Crystal	Space group	Theory	Result
Ti16V16NiPd7	Pmmm	ML-DFT (r2SCAN)	imaginary part of the interband dielectric function at 1.25 eV 42.4
Cu3F	Pm-3m	ML-DFT (r2SCAN)	imaginary part of the interband dielectric function at 3 eV 6.98